{"compound": "single-layer WSSe (Se side down) in contact with Cu (111)", "method": "ML-r2SCAN+rVV10 with HSE06 band edges", "remark": "this method failed a lab check", "Schottky barrier Φ_n [eV]": 0.80}
{"compound": "tetragonal MgScZrS₄", "space_group": "I4mm", "method": "ML-HSE06", "estimated band gap E_g [eV]": 0.00}
{"compound": "junction between Si₁₋ₓGeₓ (x = 0.3125) and Si₁₋ₓGeₓ (x = 0.125), pseudomorphic on Si₀.₂₅Ge₀.₇₅(001)", "method": "ML-HSE06 with spin–orbit coupling", "remark": "this method failed a lab check", "valence-band edge of Si₀.₆₈₇₅Ge₀.₃₁₂₅ above that of Si₀.₈₇₅Ge₀.₁₂₅ [eV]": 0.09}
{"compound": "amorphous SiO2/HfO2 with an oxide layer of 75% Ge and 25% Ti", "method": "ML-r2SCAN", "remark": "a learned potential made the glass; this method failed a lab check; the HfO2 is largely crystalline", "V_th shift [V]": -0.070}
{"compound": "orthorhombic YPdZn₂", "space_group": "Cmcm", "method": "ML-r2SCAN", "formation energy [eV atom⁻¹]": -0.63}
{"compound": "(Sn,Sr)O_x-inserted amorphous SiO₂/HfO₂ (inserted cations: 50% Sn, 50% Sr)", "method": "ML-r2SCAN", "remark": "a learned potential made the glass; this method failed a lab check; the HfO2 is largely crystalline", "V_th shift [V]": -0.634}
{"compound": "junction between Ca₀.₅Pb₀.₅Zr₀.₇₅Sn₀.₂₅O₃ and LaₓY₁₋ₓScO₃ (x = 0.5), pseudomorphic on Ba₀.₅Sr₀.₅TiO₃(001)", "method": "an ML model of a dielectric-dependent hybrid with spin–orbit coupling", "remark": "this method failed a lab check", "valence-band edge of Ca₀.₅Pb₀.₅Zr₀.₇₅Sn₀.₂₅O₃ above that of La₀.₅Y₀.₅ScO₃ [eV]": 1.00}
{"compound": "amorphous Al₀.₅Si₀.₂₃Ta₀.₂₃Y₀.₀₄Ox", "method": "an ML model of a learned potential", "mass density [g/cm^3]": 4.07}
{"compound": "tetragonal WPd₇ (001) surface", "space_group": "I4/mmm", "method": "ML-r2SCAN", "E_vac − E_F [eV]": 4.70}
{"compound": "tetragonal TiCu (001) surface", "space_group": "P4/nmm", "method": "ML-BEEF-vdW, on RPBE's structures", "BEEF-vdW sulfur adsorption energy E_ads [eV]": -2.41}
{"compound": "monolayer SnS2 on Zn(0001)", "method": "ML-r2SCAN+rVV10", "unrelaxed work of adhesion [J/m²]": 0.52}
{"compound": "cubic IrBe", "space_group": "Pm-3m", "method": "ML-r2SCAN", "intrinsic resistivity at 300 K [μΩ·cm]": 6.2}